Properties predicted by machine learning for materials that may not exist (not first-principles results).

AmCl6LiRb2 (space group Fm-3m) / ML-HSE06 / estimated energy band gap 2.92 eV
AmCa2O6Sb (space group Pc) / ML-HSE06 / estimated energy band gap 3.09 eV
La2Ir3O9 (space group I23) / ML-HSE06 / estimated energy band gap 0.07 eV
As2O5 (space group C2/m) / ML-HSE06 / estimated energy band gap 3.70 eV
AgBeCl4K (space group P2_1/m) / ML-HSE06 / estimated energy band gap 5.11 eV
GeK2S8U3 (space group Cm) / ML-HSE06 / estimated energy band gap 1.47 eV
As2Be3Mn3O17V2 (space group Cmc2_1) / ML-HSE06 / estimated energy band gap 2.19 eV
O32ScV8Y7 (space group I-4) / ML-HSE06 / estimated energy band gap 4.28 eV
AlF24Ti3V4 (space group R-3) / ML-HSE06 / estimated energy band gap 0.71 eV
Cs3GaO3 (space group P2_1/c) / ML-HSE06 / estimated energy band gap 4.12 eV
Sr4Sc2Bi2Hg3NiTa4O24 (space group P-1) / ML-HSE06 / estimated energy band gap 3.42 eV
Ac3BiS6 (space group P2_1/m) / ML-DD-RSH-CAM with spin-orbit coupling / estimated energy band gap 2.59 eV
C11H8Cl2CuN2O (space group P-1) / ML-HSE06 / estimated energy band gap 2.96 eV
MgMn4S5 (space group R-3m) / ML-HSE06 / estimated energy band gap 2.79 eV
Au5BiLa (space group R-3) / ML-HSE06 / estimated energy band gap 0.00 eV
Sr2NdBiPd3O12 (space group P1) / ML-HSE06 (remark: 4f levels left out) / estimated energy band gap 1.80 eV
CO4Si (space group Fm-3m) / ML-HSE06 / estimated energy band gap 7.63 eV
GePo (space group P63/mmc) / ML-HSE06 / estimated energy band gap 0.00 eV
GeIrMgO6 (space group P312) / ML-HSE06 / estimated energy band gap 1.52 eV
BaInN5Nb2 (space group Pna2_1) / ML-HSE06 / estimated energy band gap 3.11 eV
C9H6Cl4N4O2 (space group P-1) / ML-GW (G₀W₀@r²SCAN) / estimated energy band gap 5.33 eV
AcK3Te6Y2 (space group C2/m) / ML-HSE06 / estimated energy band gap 2.20 eV
Nb4Pt5Sn5 (space group I-4) / ML-HSE06 / estimated energy band gap 1.25 eV
Cu16Gd15S48Sc (space group R3) / ML-HSE06 / estimated energy band gap 0.69 eV